Estimates for ideal, clean interfaces

{"compound": "Ta2B(001)/ScAl3(100) junction", "method": "surrogate r2SCAN+rVV10", "work of separation [J m-2]": 4.18}
{"compound": "Er(0001)/RuAl(100) junction", "method": "surrogate r2SCAN+rVV10", "work of separation [J m-2]": 5.04}
{"compound": "KBr(110)/ScN(100) junction", "method": "surrogate r2SCAN+rVV10", "work of separation [J m-2]": 0.32}
{"compound": "P63/mmc Ti(0001) on P-3m1 Sb2Te(0001)", "method": "surrogate r2SCAN+rVV10", "work of separation [J m-2]": 2.3}
{"compound": "HfRu(111)/ZrMo2O8(20-1) junction", "method": "surrogate r2SCAN+rVV10", "remark": "this method failed a lab check: work of separation", "work of separation [J m-2]": 2.67}
{"compound": "SrCN2(01-12)/SrTiN2(001) junction", "method": "surrogate r2SCAN+rVV10", "work of separation [J m-2]": 0.61}
{"compound": "Im-3m Nb(110) on F-43m GaN(110)", "method": "surrogate r2SCAN+rVV10", "remark": "this method failed a lab check: work of separation", "work of separation [J m-2]": 3.65}
{"compound": "CeO2(110)/CaMoO4(001) junction", "method": "surrogate r2SCAN+rVV10", "work of separation [J m-2]": 0.96}
{"compound": "FeAl3Si2(001)/AlSb(110) junction", "method": "surrogate r2SCAN+rVV10", "remark": "this method failed a lab check: work of separation", "work of separation [J m-2]": 1.46}
{"compound": "P213 FeSi(100) on F-43m GaSb(100)", "method": "surrogate r2SCAN+rVV10", "work of separation [J m-2]": 2.26}
{"compound": "YPt2(111)/ZnO2H2(010) junction", "method": "surrogate r2SCAN+rVV10", "remark": "this method failed a lab check: work of separation", "work of separation [J m-2]": 2.37}
{"compound": "Ti(10-11)/YPd3(110) junction", "method": "surrogate r2SCAN+rVV10", "work of separation [J m-2]": 4.46}